Neural-network predictions for known or invented materials (not simulated directly).

With ML-r2SCAN+rVV10 with HSE06 band edges, we obtain for a S self-interstitial (Sᵢ) in P₂S₃ (C2/m, #12) (at the chemical potential limit most favorable to the defect) (remark: further charges may be stable) a defect formation energy at mid-gap of 0.86 eV.

With ML-r2SCAN with HSE06 band edges, we obtain for Nb on V's site in AcVO4 (I41/a) (in the growth that favours it most) (remark: further charges may be stable) a defect formation energy at mid-gap of 0.70 eV.

With ML-r2SCAN with HSE06 band edges, we obtain for interstitial Al (Alᵢ) in Fe₂MoP₁₂ (Pbcn, #60) (at the chemical potential limit most favorable to the defect) (remark: further charges may be stable) a defect formation energy at mid-gap of 3.11 eV.

Calculations on interstitial H in PbSnTe2 (R-3m) with an ML model of the study of a defect (r2SCAN+rVV10, against HSE06's band edges) (remark: further charges may be stable) yield a formation energy of the defect with the Fermi level at mid-gap, under growth conditions that favour it of 1.74 eV.

With ML-r2SCAN with HSE06 band edges, we obtain for a Mg substitutional on Ga (Mg_Ga) in GaAgSe₂ (I4̄2d, #122) (at the chemical potential limit most favorable to the defect) (remark: further charges may be stable) a defect formation energy at mid-gap of 0.30 eV.

Calculations on a Se self-interstitial (Seᵢ) in ordered ZnTe₀.₂₅Se₀.₇₅ (Pmm2, #25) (at the chemical potential limit most favorable to the defect) with ML-r2SCAN+rVV10 with HSE06 band edges (remark: further charges may be stable) yield a defect formation energy at mid-gap of 2.65 eV.

Calculations on a Te substitutional on As (Te_As) in ordered GaSb₀.₅As₀.₅ (P4̄m2, #115) (at the chemical potential limit most favorable to the defect) with ML-r2SCAN+rVV10 with HSE06 band edges (remark: further charges may be stable) yield a defect formation energy at mid-gap of 0.40 eV.

With ML-r2SCAN with HSE06 band edges, we obtain for Te vacancy in Al2Te3 (P61) (in the growth that favours it most) (remark: further charges may be stable) a defect formation energy at mid-gap of 1.75 eV.

Calculations on a Ru substitutional on Cu (Ru_Cu) in ScCuSrSe₃ (P2₁/m, #11) (at the chemical potential limit most favorable to the defect) with ML-r2SCAN with HSE06 band edges (remark: further charges may be stable) yield a defect formation energy at mid-gap of 1.76 eV.

Calculations on Ag on Sc's site in ScTl2Bi3O9 (R-3) with an ML model of the study of a defect (r2SCAN, against HSE06's band edges) (remark: further charges may be stable) yield a formation energy of the defect with the Fermi level at mid-gap, under growth conditions that favour it of 0.45 eV.

With ML-r2SCAN with HSE06 band edges, we obtain for an In substitutional on Ca (In_Ca) in CaH₂ (Pnma, #62) (at the chemical potential limit most favorable to the defect) (remark: further charges may be stable) a defect formation energy at mid-gap of 2.58 eV.

With ML-r2SCAN with HSE06 band edges, we obtain for N on S's site in Cu2Al2OS3 (C2) (in the growth that favours it most) (remark: further charges may be stable) a defect formation energy at mid-gap of 1.68 eV.

Calculations on interstitial Co in Cu2BeGeSe4 (I-4) with an ML model of the study of a defect (r2SCAN+rVV10, against HSE06's band edges) (remark: further charges may be stable) yield a formation energy of the defect with the Fermi level at mid-gap, under growth conditions that favour it of 2.25 eV.

With ML-r2SCAN with HSE06 band edges, we obtain for interstitial H (Hᵢ) in tuite (Ca₃P₂O₈) (at the chemical potential limit most favorable to the defect) (remark: further charges may be stable) a defect formation energy at mid-gap of 1.93 eV.

Calculations on a Te self-interstitial (Teᵢ) in SrTe₄O₉ (C2/c, #15) (at the chemical potential limit most favorable to the defect) with ML-r2SCAN with HSE06 band edges (remark: further charges may be stable) yield a defect formation energy at mid-gap of 2.92 eV.

With an ML model of the study of a defect (r2SCAN, against HSE06's band edges), we obtain for a N substitutional on O (N_O) in Ti₂PbBaO₆ (I4mm, #107) (remark: further charges may be stable) a formation energy of the defect with the Fermi level at mid-gap, under growth conditions that favour it of 2.78 eV.